Estimated by a model fitted to DFT

zinc-blende GaSb, N–Li defect pair (N(Sb)–Li(i))
functional: ML-estimated HSE06
pairing energy (neutral pair from neutral constituents, positive if bound): 0.03 eV

HfO2 (space group Pca21), As on O's site next to a vacancy of O
functional: ML-HSE06
pairing energy (Fermi energy at the conduction band edge, positive if bound): 0.65 eV

h-boron nitride (space group P6_3/mmc, No. 194), complex of Na at the B position and Zn at the B position
functional: ML-predicted HSE06
pairing energy (Na(B)⁰ + Zn(B)⁺ → (Na(B)-Zn(B))⁺, positive if bound): 1.82 eV

zinc-blende GaAs, Ag–Mg defect pair (Ag(Ga)–Mg(Ga))
functional: ML-predicted HSE06
pairing energy (Ag(Ga)²⁻ + Mg(Ga)⁻ → (Ag(Ga)-Mg(Ga))³⁻, positive if bound): -0.55 eV

rhombohedral perovskite LaAlO3, Ga–vacancy defect pair (Ga(O)–V(O))
functional: surrogate HSE06
pairing energy (Ga(O)⁺ + V(O)²⁺ → (Ga(O)-V(O))³⁺, positive if bound): 0.92 eV

alpha-quartz SiO2 (space group P3221), As on Si's site next to interstitial Li
functional: ML-estimated HSE06
pairing energy (As(Si)⁻ + Li(i)⁻ → (As(Si)-Li(i))²⁻, positive if bound): 0.74 eV

4H-SiC (space group P63mc), Ti on Si's site next to interstitial C
functional: surrogate HSE06
pairing energy (neutral pair from neutral constituents, positive if bound): 1.17 eV

zinc-blende AlAs, Be–F defect pair (Be(Al)–F(i))
functional: ML-HSE06
pairing energy (Be(Al)⁻ + F(i)⁻ → (Be(Al)-F(i))²⁻, positive if bound): -0.41 eV

cubic In2O3, Si–Te defect pair (Si(In)–Te(O))
functional: ML-predicted HSE06
pairing energy (Si(In)⁺ + Te(O)²⁺ → (Si(In)-Te(O))³⁺, positive if bound): 0.67 eV

β-Ga2O3 (space group C2/m), C on O's site next to Na on Ga's site
functional: ML-estimated HSE06
pairing energy (Fermi energy at the conduction band edge, positive if bound): -1.26 eV

cubic CeO2, Nb–Ni defect pair (Nb(Ce)–Ni(i))
functional: ML-predicted HSE06
pairing energy (Nb(Ce)⁺ + Ni(i)⁴⁺ → (Nb(Ce)-Ni(i))⁵⁺, positive if bound): 0.41 eV

hafnon (HfSiO4), B–Ni defect pair (B(Hf)–Ni(i))
functional: ML-HSE06
pairing energy (B(Hf)²⁻ + Ni(i)⁰ → (B(Hf)-Ni(i))²⁻, positive if bound): 1.98 eV

theta-Al2O3, Hf–Zr defect pair (Hf(Al)–Zr(Al))
functional: ML-estimated HSE06
pairing energy (Hf(Al)⁺ + Zr(Al)⁰ → (Hf(Al)-Zr(Al))⁺, positive if bound): 0.45 eV

α-quartz GeO2, C–Ni defect pair (C(O)–Ni(i))
functional: ML-estimated HSE06
pairing energy (Fermi level at the host's own trapped hole's level, positive if bound): -2.93 eV

InGaZnO4 (space group P2/m), As–Ga defect pair (As(In)–Ga(Zn)), alloy with ordered site occupancy
functional: surrogate HSE06
pairing energy (Fermi energy at the conduction band edge, positive if bound): 0.12 eV

2H-WS2 (space group P6_3/mmc), Mg–F defect pair (Mg(W)–F(i))
functional: ML-predicted HSE06
pairing energy (Fermi energy at the valence band edge, positive if bound): 0.89 eV

ZrSiO4 (space group I4_1/amd), vacancy–vacancy defect pair (V(Si)–V(Si))
functional: ML-estimated HSE06
pairing energy (V(Si)⁰ + V(Si)⁰ → (V(Si)-V(Si))⁰, positive if bound): 1.27 eV

zinc-blende GaP (space group F-43m), C–Ca defect pair (C(P)–Ca(Ga))
functional: estimated HSE06
pairing energy (C(P)⁻ + Ca(Ga)⁻ + 2 h⁺ → (C(P)-Ca(Ga))⁰, positive if bound): 0.26 eV

HfZrO4 (space group Pc), Ta on Hf's site next to interstitial Co, an ordered alloy
functional: surrogate HSE06
pairing energy (Fermi level at the host's own trapped hole's level, positive if bound): -0.73 eV

hexagonal La2O3 (space group P-3m1), Ca–In defect pair (Ca(La)–In(La))
functional: ML-predicted HSE06
pairing energy (Ca(La)⁻ + In(La)²⁻ → (Ca(La)-In(La))³⁻, positive if bound): -0.05 eV

wurtzite ZnO (space group P6_3mc), Na–Nb defect pair (Na(Zn)–Nb(Zn))
functional: surrogate HSE06
pairing energy (Fermi energy at mid-gap, positive if bound): 1.47 eV

beta-Si3N4 (space group P6_3/m), Zr–H defect pair (Zr(Si)–H(i))
functional: surrogate HSE06
pairing energy (neutral pair from neutral constituents, positive if bound): 0.63 eV

monoclinic ZrO2 (space group P2_1/c), H–Ni defect pair (H(i)–Ni(i))
functional: surrogate HSE06
pairing energy (Fermi level at the host's own trapped hole's level, positive if bound): -0.88 eV

rutile TiO2, O–S defect pair (O(Ti)–S(O))
functional: surrogate HSE06
pairing energy (neutral pair from neutral constituents, positive if bound): 1.54 eV

2H-WSe2 (space group P6_3/mmc), Ti–O defect pair (Ti(W)–O(i))
functional: ML-estimated HSE06
pairing energy (neutral pair from neutral constituents, positive if bound): 0.59 eV

2H-MoS2 (space group P6_3/mmc), H–Li defect pair (H(i)–Li(i))
functional: ML-estimated HSE06
pairing energy (Fermi energy at the valence band edge, positive if bound): -0.33 eV

C (space group Fd-3m), N on C's site next to Zn on C's site
functional: surrogate HSE06
pairing energy (N(C)⁺ + Zn(C)⁻ → (N(C)-Zn(C))⁰, positive if bound): 3.6 eV

c-Si, vanadium on a lattice site complexed with interstitial Fe
functional: surrogate HSE06
pairing energy (Fermi energy at mid-gap, positive if bound): 0.71 eV

cassiterite (SnO2), Si–vacancy defect pair (Si(O)–V(Sn))
functional: ML-HSE06
pairing energy (Fermi energy at the valence band edge, positive if bound): 5.95 eV

diamond-cubic Ge (space group Fd-3m), Mg–C defect pair (Mg(Ge)–C(i))
functional: ML-HSE06
pairing energy (Mg(Ge)²⁻ + C(i)⁺ + h⁺ → (Mg(Ge)-C(i))⁰, positive if bound): 1.5 eV